{"formula": "silicon germanium titanium oxide glass (Si₀.₆₄Ge₀.₂₉Ti₀.₀₇O₂)", "xc": "ML-r2SCAN+rVV10", "remark": "a learned potential made the glass", "E [GPa]": 58}
{"formula": "non-crystalline Co–Al–Hf–B (67 at.% Co, 21 at.% Al, 9 at.% Hf and 3 at.% B)", "xc": "ML-DFT (r2SCAN)", "remark": "a learned potential made the glass; the modulus is about 15% above a fully relaxed glass's", "E [GPa]": 148}
{"formula": "aluminum silicon lanthanum oxide glass (Si/(Al+Si+La) = 0.27, La/(Al+Si+La) = 0.23)", "xc": "ML-r2SCAN+rVV10", "remark": "a learned potential made the glass", "E [GPa]": 95}
{"formula": "non-crystalline Y–Al (52 at.% Y and 48 at.% Al)", "xc": "ML-DFT (r2SCAN)", "remark": "a learned potential made the glass; the modulus is about 15% above a fully relaxed glass's", "E [GPa]": 66}
{"formula": "amorphous Si78Ca16Al6 oxide", "xc": "ML-r2SCAN+rVV10", "remark": "a learned potential made the glass", "E [GPa]": 67}
{"formula": "WSrScON glass (22.4 at.% W, 7.1 at.% Sr, 1.2 at.% Sc, 55.4 at.% O and 13.9 at.% N)", "xc": "ML-r2SCAN+rVV10", "remark": "a learned potential made the glass", "E [GPa]": 55}
{"formula": "silicon boron aluminum calcium oxide glass (B/(Si+B+Al+Ca) = 0.22, Al/(Si+B+Al+Ca) = 0.2, Ca/(Si+B+Al+Ca) = 0.15)", "xc": "ML-r2SCAN+rVV10", "remark": "a learned potential made the glass", "E [GPa]": 63}
{"formula": "Si₀.₁₇₉C₀.₃₅₉N₀.₄₆₂:H glass (22 at.% H, 2.571 g/cm3)", "xc": "ML-r2SCAN+rVV10", "remark": "a learned potential made the glass", "E [GPa]": 199}